Surrogate-model predictions

Within surrogate r2SCAN+rVV10, P4/mmm FePt(100) on P63/mmc Ru(0001) is found to have a work of separation of 4.55 J/m².

V3Sb(100) (Pm-3n) grown on Mg(10-11) (P63/mmc) was studied in surrogate r2SCAN+rVV10, where its work of separation equals 2.05 J/m².

Within surrogate r2SCAN+rVV10, ScB2(0001) (P6/mmm) grown on Nb3B4(001) (Immm) is found to have a work of separation of 5.53 J/m².

Within surrogate r2SCAN+rVV10, ZnAl2O4(100) (Fd-3m) grown on ZnSiAs2(100) (I-42d) is found to have a work of separation of 1.11 J/m².

Zr-terminated orthorhombic perovskite-type SrZrO3(101) with a Zr(0001) overlayer was studied in surrogate r2SCAN+rVV10 (remark: this method failed a lab check: a work of adhesion's change between two substrates), where its work of separation equals 2.02 J/m².

Within surrogate r2SCAN+rVV10, LaSn3(100) (Pm-3m) grown on Ge(111) (Fd-3m) (remark: this method failed a lab check: work of separation) is found to have a work of separation of 1.85 J/m².

YZn(111) (Pm-3m) grown on Ti3Al(0001) (P63/mmc) was studied in surrogate r2SCAN+rVV10, where its work of separation equals 2.97 J/m².

P4/mmm MnIr(112) on F-43m ScNiSb(110) was studied in surrogate r2SCAN+rVV10 (remark: this method failed a lab check: work of separation), where its work of separation equals 3.05 J/m².

Within surrogate r2SCAN+rVV10, Dy(0001) (P63/mmc) grown on B6P(01-12) (R-3m) (remark: this method failed a lab check: work of separation) is found to have a work of separation of 3.84 J/m².

Pb(111) (Fm-3m) grown on PtGe(001) (Pnma) was studied in surrogate r2SCAN+rVV10, where its work of separation equals 1.48 J/m².

Fe(100) (Im-3m) grown on Ag(111) (Fm-3m) was studied in surrogate r2SCAN+rVV10, where its work of separation equals 2.36 J/m².

Ca(100) (Fm-3m) grown on C(100) (Fd-3m) was studied in surrogate r2SCAN+rVV10 (remark: this method failed a lab check: work of separation), where its work of separation equals 3.48 J/m².

Within surrogate r2SCAN+rVV10, shcherbinaite-type V2O5(001) with a Ti(0001) overlayer (remark: this method failed a lab check: a work of adhesion's change between two substrates) is found to have a work of separation of 4.78 J/m².

Co2MnAl(100) (Fm-3m) grown on Ca3SnO(110) (Pm-3m) was studied in surrogate r2SCAN+rVV10 (remark: this method failed a lab check: work of separation), where its work of separation equals 1.52 J/m².

La-terminated X1 oxyorthosilicate-type La2SiO5(010) with a Rh(111) overlayer was studied in surrogate r2SCAN+rVV10 (remark: this method failed a lab check: a work of adhesion's change between two substrates), where its work of separation equals 1.2 J/m².

I4/mmm NbPd3(101) on Cc Cu2SiS3(010) was studied in surrogate r2SCAN+rVV10 (remark: this method failed a lab check: work of separation), where its work of separation equals 2.55 J/m².